In place of calculations or measurements, all entries below give a machine-learned model's estimate of what the named method would yield. Some random noise has been added.

We consider the Ag_i defect attached to a dopant-vacancy complex of composition Sb4V in Ge (remark: all defects neutral), for which the ML-HSE06 interstitial-to-cluster binding energy is 1.94 eV.
Our ML-HSE06 estimate of the association energy (energy released on pairing, with all species neutral) for substitutional Be on the Ge site as a nearest neighbour of a single Pd interstitial in Ge (Fd-3m) is 1.7 eV.
For the incremental binding energy (separate cluster and interstitial minus the combined complex, all neutral) for a single N interstitial held at a vacancy whose nearest neighbours include one N in Ge, the ML-HSE06 value is 3.3 eV.
Within ML-HSE06, the complex binding energy (sum of the two neutral formation energies minus that of the neutral pair) for the 1NN complex of Fe occupying one Si site with Fe occupying one Ge site in SiGe, ordered as zinc blende (the real alloy is random) comes to 1.1 eV.
What does ML-HSE06 give for the pair stabilization energy (energy saved by combining two neutral defects into a neutral complex) of one Cr atom in place of a host Ge atom paired with B at a site normally held by Ge at nearest-neighbour distance in germanium? 0.33 eV.
Turning to the nearest-neighbour configuration of Al at a site normally held by Si and the Cr_Si substitutional defect in SiGe (F-43m), the ML-HSE06 complex binding energy (sum of the two neutral formation energies minus that of the neutral pair) amounts to 0.6 eV.
The ML-HSE06 result for the defect-pair binding energy of a single Ag interstitial with Co at a site normally held by Ge as its nearest neighbour in germanium (remark: all defects neutral) is about 1.49 eV.
With exchange and correlation described by ML-HSE06, the neutral-state binding energy for the Hf interstitial as a nearest neighbour of vanadium at an interstitial site in silicon is 1.25 eV.
For the first-neighbour pair formed by a single Ge atom replacing Si and an interstitial Cl atom in silicon (remark: all defects neutral), the binding energy at the ML-HSE06 level of theory is about 0.39 eV.
For the neutral complex binding energy of the Mn interstitial as a nearest neighbour of one Ni atom in an interstitial position in Ge, ML-HSE06 yields about 1.0 eV.
ML-HSE06 | N at an interstitial site in the first coordination shell of an extra Li atom between lattice sites in germanium | pair binding energy (energy of the isolated neutral defects minus that of the neutral pair) | 1.53 eV
At the ML-HSE06 level, the neutral binding energy (referenced to the two isolated neutral defects, positive if pairing is favoured) for a single In atom replacing Si immediately neighbouring substitutional Pt on the Si site in SiGe, ordered as zinc blende (the real alloy is random) is 0.2 eV.
